Estimated by a model fitted to DFT

Within surrogate HSE06, Si hopping between interstitial positions in HfO2 in P21/c (monoclinic, q=+2) is found to have a migration barrier of 2.66 eV.
A complex of interstitial Ga and vanadium at an interstitial site in GaN was studied in surrogate HSE06, where its pair binding energy for EF at the CBM (energy cost of separating the pair) equals 1.84 eV.
A complex of a Nb dopant on a Ca site and interstitial F in CaF2 in Fm-3m was studied in estimated HSE06 (remark: shallow levels aren't counted), where its trap level Et − Ev (0/+1) equals 4.84 eV.
A complex of a Ge dopant on a Si site and a P dopant on a C site in 3C-SiC in F-43m was studied in ML-estimated HSE06, where its pair binding energy for (Ge_Si–P_C)^• formed from Ge_Si^× + P_C^• (energy cost of separating the pair) equals -0.05 eV.
Within ML-predicted HSE06, Si-vacancy-assisted migration of Si-site Bi in Si (q=0) is found to have a migration barrier of 2.19 eV.
Within ML-HSE06, a complex of a S dopant on an O site and Fe at an interstitial site in ZnO is found to have a pair binding energy for EF at the CBM (energy cost of separating the pair) of 0.01 eV.
A complex of a Mn dopant on an Al site and a Nb dopant on an Al site in AlN was studied in estimated HSE06 (remark: shallow levels aren't counted), where its trap level Et − Ev (+1/+2) equals 1.17 eV.
Within ML-HSE06, a complex of an As dopant on an O site and a Be dopant on a Ga site in β-Ga2O3 in C2/m is found to have a pair binding energy for (As_O–Be_Ga)′ formed from As_O^× + Be_Ga′ (energy cost of separating the pair) of 0.45 eV.
A complex of a P dopant on an Al site and the O vacancy in theta-Al2O3 was studied in ML-estimated HSE06, where its pair binding energy for (P_Al–V_O)′′ formed from P_Al′′ + V_O^× (energy cost of separating the pair) equals 1.79 eV.
Within ML-estimated HSE06, Al on Zr's site next to Re on Zr's site in monoclinic ZrO2 in P21/c (remark: shallow levels aren't counted) is found to have a trap level Et − Ev (+2/+3) of 0.33 eV.
Within ML-predicted HSE06, a complex of a Sr dopant on a B site and the N vacancy in BN in F-43m is found to have a pair binding energy for EF at midgap (energy cost of separating the pair) of 4.17 eV.
Mo hopping between interstitial positions in TiO2 in I41/amd (anatase, q=+2) was studied in ML-r²SCAN, where its migration barrier equals 1.46 eV.